(001) KBaYSi2O7 surface (space group #14), from the bulk band edges
functional: ML-r2SCAN meta-GGA
E_vac − E_VBM: 5.86 eV

(010) Ba3Sr3P4O16 surface (space group #36), from the bulk band edges
functional: ML-HSE06 hybrid DFT
E_vac − E_VBM: 6.45 eV

(10-1) AuIrS2 surface (space group #15), from the bulk band edges
functional: ML-HSE06 hybrid DFT
E_vac − E_VBM: 5.93 eV

CuAl2SbO6 (space group Pna21), (320) surface, from the bulk band edges
functional: ML-HSE06 hybrid DFT
E_vac − E_VBM: 6.57 eV

(103) NaCuTa2O6 surface (space group #137), from the bulk band edges
functional: ML-HSE06 hybrid DFT
E_vac − E_VBM: 5.76 eV

RbPbAsO4 (space group Pnma), (100) surface, from the bulk band edges
functional: ML-HSE06 hybrid DFT
E_vac − E_VBM: 6.01 eV

(101) AgZn2GaSe4 surface (space group #121), from the bulk band edges
functional: ML-HSE06 hybrid DFT
E_vac − E_VBM: 6.08 eV

(10-11) Ba2Pd3O8 surface (space group #166), from the bulk band edges
functional: ML-r2SCAN meta-GGA
E_vac − E_VBM: 4.06 eV

InF2 (space group Pbca), (111) surface, from the bulk band edges
functional: ML-r2SCAN meta-GGA
E_vac − E_VBM: 5.63 eV

(001) FrNH2 surface (space group #11), from the bulk band edges
functional: ML-r2SCAN+rVV10
E_vac − E_VBM: 3.21 eV

(10-14) AgV(SO4)2 surface (space group #148), from the bulk band edges
functional: ML-HSE06 hybrid DFT
E_vac − E_VBM: 7.89 eV

SrZnCu(PO4)2 (space group P-1), (01-1) surface, from the bulk band edges
functional: ML-r2SCAN+U
E_vac − E_VBM: 6.86 eV

(021) LiCa2NH2 surface (space group #62), from the bulk band edges
functional: ML-HSE06 hybrid DFT
E_vac − E_VBM: 3.69 eV

C4H7N3O4S (space group P21/c), (010) surface, from the bulk band edges
functional: ML-r2SCAN meta-GGA
E_vac − E_VBM: 6.54 eV

(11-20) Rb3Y2Cl9 surface (space group #167), from the bulk band edges
functional: ML-HSE06 hybrid DFT
E_vac − E_VBM: 7.49 eV

(11-2) MnHf(BO3)2 surface (space group #2), from the bulk band edges
functional: ML-r2SCAN meta-GGA
E_vac − E_VBM: 6.12 eV